Surrogate-model predictions

crystal; functional; remark; result
Cr3C(010)/Cd(0001) stack; ML-predicted r2SCAN+rVV10; -; work of separation (WoS) 2.85 J m⁻²
ZrSiS(001)/tetragonal MoO2(001) stack; ML-predicted r2SCAN+rVV10; -; work of separation (WoS) 1.67 J m⁻²
Re(10-10)/Ni3C(01-12) stack; ML-predicted r2SCAN+rVV10; -; work of separation (WoS) 5.33 J m⁻²
I41md TaAs(001) on Fm-3m Co2MnGa(110); ML-predicted r2SCAN+rVV10; -; work of separation (WoS) 4.72 J m⁻²
Ti4O5(101)/GeSe(100) stack; ML-predicted r2SCAN+rVV10; this method failed a lab check: work of separation; work of separation (WoS) 2.07 J m⁻²
film of Cr(110) on Mo2N(001); ML-predicted r2SCAN+rVV10; this method has passed no lab check, and failed one on pairs that react; interfacial cleavage energy 3.97 J m⁻²
IrO2(110)/TiB(210) stack; ML-predicted r2SCAN+rVV10; -; work of separation (WoS) 4.72 J m⁻²
film of Al(001) on Ni2Si(210); ML-predicted r2SCAN+rVV10; this method has passed no lab check, and failed one on pairs that react; interfacial cleavage energy 3.18 J m⁻²